# Values estimated by a neural network

## InP0.5625Sb0.4375/Zn0.5625Cd0.4375Te interface (substrate: InAs(110))
ML-HSE06+SOC results
remark: this method failed a lab check
conduction band step from InP0.5625Sb0.4375 to Zn0.5625Cd0.4375Te: 0.87 eV

## In0.25Ga0.75As/GaP0.625Sb0.375 interface (substrate: InP(001))
ML-HSE06+SOC results
remark: this method failed a lab check
conduction band step from In0.25Ga0.75As to GaP0.625Sb0.375: 0.55 eV